Approximate values from a learned model for real and hypothetical materials (not simulated directly):

Calculations on Rh2GeZn3 (Fmmm) with ML-DFT-r2SCAN yield a rms Fermi velocity of 5.92 ×10⁵ m/s.
With ML-DFT-r2SCAN, we obtain for Ti4Os2O (Fd-3m) a rms Fermi velocity of 1.87 ×10⁵ m/s.